Calculated results with some random noise added

ferroelectric orthorhombic hafnium(IV) oxide, nearest-neighbor V_O–Zr_Hf pair / approximate HSE / binding energy Eb (positive means attraction) for (Zr_Hf–V_O)²⁻ from Zr_Hf⁰ + V_O²⁻: 0.48 eV
wurtzite aluminium nitride (P6₃mc, #186), nearest-neighbor Ti_Al–Sc_Al pair / approximate HSE / binding energy Eb (positive means attraction) for (Sc_Al–Ti_Al)¹⁻ from Sc_Al⁰ + Ti_Al¹⁻: 0.29 eV
ZB gallium monoarsenide, nearest-neighbor Cu_Ga–As_Ga pair / approximate HSE / binding energy Eb (positive means attraction) for neutral defects: 2.06 eV
monoclinic gallium sesquioxide, nearest-neighbor N_O–Li_Ga pair / approximate HSE / binding energy Eb (positive means attraction) for neutral defects: 1.44 eV
hafnium zirconate (Pc, #7), nearest-neighbor Oᵢ–Hᵢ pair, ordered alloy / approximate HSE / binding energy Eb (positive means attraction) for EF = Ev + Eg/2: 0.72 eV
4H-carborundum, nearest-neighbor P_Si–As_Si pair / approximate HSE / binding energy Eb (positive means attraction) for (As_Si–P_Si)²⁺ from As_Si¹⁺ + P_Si¹⁺: -0.73 eV
α-gallium mononitride, nearest-neighbor V_N–S_N pair / approximate HSE / binding energy Eb (positive means attraction) for (S_N–V_N)²⁺ from S_N¹⁺ + V_N¹⁺: -0.34 eV
Si2N2O (Cmc21), vacancy of O next to a vacancy of O / approximate HSE / binding energy Eb (positive means attraction) for (V_O–V_O)²⁺ from V_O⁰ + V_O²⁺: 0.32 eV
bixbyite diindium trioxide, nearest-neighbor V_In–F_O pair / approximate HSE (remark: the host may rearrange around F_O–v_In(+2); v_In(+2) can rearrange into a lower defect; the host may rearrange around v_In(+2)) / binding energy Eb (positive means attraction) for Fermi level at the host's own trapped hole's level: 0.13 eV
zircon-type hafnium(IV) silicate, nearest-neighbor N_O–F_O pair / approximate HSE / binding energy Eb (positive means attraction) for (F_O–N_O)¹⁺ from F_O¹⁺ + N_O⁰: 0.05 eV
zinc-blende InP (F-43m), C on P's site next to Mg on In's site / approximate HSE / binding energy Eb (positive means attraction) for (C_P–Mg_In)¹⁻ from C_P¹⁻ + Mg_In¹⁻ + h⁺: -0.08 eV
zinc-blende GaSb (F-43m), Ga on Sb's site next to Te on Sb's site / approximate HSE / binding energy Eb (positive means attraction) for EF = Ev + Eg/2: 0.6 eV
zinc-blende SiGe (F-43m, #216), nearest-neighbor Fᵢ–Sb_Si pair, ordered alloy / approximate HSE (remark: F_i can rearrange into a lower defect) / binding energy Eb (positive means attraction) for (Sb_Si–Fᵢ)⁰ from Sb_Si¹⁺ + Fᵢ¹⁻: 0.91 eV
β-Si3N4 (P63/m), C on N's site next to Mg on Si's site / approximate HSE (remark: C_N–Mg_Si can rearrange into a lower defect) / binding energy Eb (positive means attraction) for (C_N–Mg_Si)¹⁻ from C_N⁰ + Mg_Si¹⁻: 0.49 eV
carbon (Fd-3m, #227), nearest-neighbor Cᵢ–Sn_C pair / approximate HSE (remark: Sn_C–C_i(0) may not be converged) / binding energy Eb (positive means attraction) for neutral defects: 2.16 eV
rhombohedral LaAlO3 (R-3c), Sr on La's site next to Sr on La's site / approximate HSE (remark: the host may rearrange around Sr_La–Sr_La(+1)) / binding energy Eb (positive means attraction) for (Sr_La–Sr_La)¹⁺ from Sr_La⁰ + Sr_La¹⁺: 0.4 eV
cubic cadmium(II) telluride, nearest-neighbor Na_Cd–Na_Cd pair / approximate HSE / binding energy Eb (positive means attraction) for (Na_Cd–Na_Cd)²⁻ from Na_Cd¹⁻ + Na_Cd¹⁻: -0.46 eV
elemental silicon-I, nearest-neighbor Te_Si–Sb_Si pair / approximate HSE / binding energy Eb (positive means attraction) for (Sb_Si–Te_Si)¹⁺ from Sb_Si¹⁺ + Te_Si⁰: 0.37 eV
indium gallium zinc oxide (P2/m, #10), nearest-neighbor Oᵢ–Si_Ga pair, ordered alloy / approximate HSE / binding energy Eb (positive means attraction) for neutral defects: 0.4 eV
2H-tungsten(IV) sulfide (P6₃/mmc, #194), nearest-neighbor V_S–V_S pair / approximate HSE / binding energy Eb (positive means attraction) for (V_S–V_S)¹⁻ from V_S¹⁻ + V_S⁰: -0.13 eV
wurtzite zinc monoxide (P6₃mc, #186), nearest-neighbor Cl_O–Cl_O pair / approximate HSE / binding energy Eb (positive means attraction) for neutral defects: -0.69 eV
corundum (aluminum(III) oxide), nearest-neighbor N_O–Ca_Al pair / approximate HSE (remark: Ca_Al–N_O(+5) may not be converged) / binding energy Eb (positive means attraction) for (Ca_Al–N_O)⁵⁺ from Ca_Al²⁺ + N_O³⁺: 2.26 eV
tetragonal tin(II) oxide, nearest-neighbor Y_Sn–Y_Sn pair / approximate HSE / binding energy Eb (positive means attraction) for (Y_Sn–Y_Sn)²⁺ from Y_Sn¹⁺ + Y_Sn¹⁺: 0.39 eV
CuAu-type InGaAs₂, nearest-neighbor Sn_In–Be_Ga pair, ordered alloy / approximate HSE (remark: Be_Ga–Sn_In(0) can rearrange into a lower defect) / binding energy Eb (positive means attraction) for neutral defects: 1.33 eV